{"compound": "Mn₅Pb₃", "space_group": "P6₃/mcm", "method": "ML-r2SCAN meta-GGA", "elastic constant (C33) [GPa]": 108}